Output of a DFT surrogate for possibly hypothetical materials (not calculations)

Calculations on CuZn on ZnS(001) with ML-r2SCAN yield an interface energy E_int of 1.0 J m-2.